Surrogate-model predictions

Au(111) on NaCl(110) (rock salt structure) / ML-estimated r²SCAN+rVV10 (remark: this method failed a lab check: a work of adhesion's change between two substrates) / work of interfacial separation per unit area: 0.46 J/m2
Cd (0001) (P63/mmc)/BN (0001) (P63/mmc) interface / ML-estimated r²SCAN+rVV10 (remark: this method failed a lab check: work of separation) / interface separation energy: 0.35 J/m2